These calculated values have been blurred a little, so none is exact.

We consider a Hf-for-Al substitution adjacent to a Hf-for-Al substitution in theta-Al₂O₃, for which the approximate HSE06 binding energy of the complex (neutral defects, positive means attraction) is about 1.01 eV.
For the binding energy of the complex (neutral defects, positive means attraction) of Hf on Si's site next to Si on N's site in β-Si3N4 (P63/m), approximate HSE06 yields 0.56 eV.
[approximate HSE06] The binding energy of the complex (neutral defects, positive means attraction) for a N-for-S substitution adjacent to a missing Mo atom in molybdenite (MoS₂) (P6₃/mmc, No. 194) (remark: N_S–v_Mo can rearrange into a lower defect) is about 0.36 eV.
The predicted binding energy of the complex (neutral defects, positive means attraction) for a N-for-O substitution adjacent to a missing Al atom in theta-Al₂O₃ (remark: N_O–v_Al can rearrange into a lower defect), using approximate HSE06, is about 3.4 eV.
Entry for a W-for-Hf substitution adjacent to a missing Zr atom in monoclinic ordered Hf₀.₅Zr₀.₅O₂ (Pc, No. 7, ordered alloy structure) (remark: v_Zr(0) can rearrange into a lower defect; the host may rearrange around v_Zr(0); v_Zr can rearrange into a lower defect; a level of W_Hf–v_Zr may be missing): approximate HSE06 binding energy of the complex (neutral defects, positive means attraction) = about 4.77 eV.
The binding energy of the complex (neutral defects, positive means attraction) for a Si-for-Ga substitution adjacent to a missing As atom in CuAu-type In₀.₅Ga₀.₅As (ordered alloy structure), according to approximate HSE06, is -0.1 eV.
The value we adopt for the approximate HSE06 binding energy of the complex (neutral defects, positive means attraction) of a Be-for-Ga substitution adjacent to a P-for-N substitution in GaN (remark: Be_Ga–P_N can rearrange into a lower defect) is about 0.81 eV.
The predicted binding energy of the complex (neutral defects, positive means attraction) for a Ga-for-Zr substitution adjacent to a Mg-for-Zr substitution in monoclinic ZrO₂ (P2₁/c, No. 14) (remark: the host may rearrange around Ga_Zr–Mg_Zr(0)), using approximate HSE06, is 1.05 eV.
